{"formula": "Hg2Ca2BaO5", "sg": "C2/c", "case": "neutral vacancy on the Hg sublattice, mercury-rich environment", "xc": "ML-r2SCAN meta-GGA", "defect formation enthalpy ΔH_f [eV]": 3.04}
{"formula": "LiNi7Mo8Se32", "sg": "C2", "case": "neutral Se vacancy, Se-rich", "xc": "ML-r2SCAN meta-GGA", "defect formation enthalpy ΔH_f [eV]": 1.17}
{"formula": "Ir3Ba4O10", "sg": "Cmce", "case": "neutral vacancy on the O sublattice, oxygen-rich environment", "xc": "ML-r2SCAN meta-GGA", "defect formation enthalpy ΔH_f [eV]": 3.01}
{"formula": "VAgK2Se4", "sg": "Fddd", "case": "neutral vacancy on the Ag sublattice, silver-rich environment", "xc": "ML-r2SCAN+rVV10", "defect formation enthalpy ΔH_f [eV]": 1.11}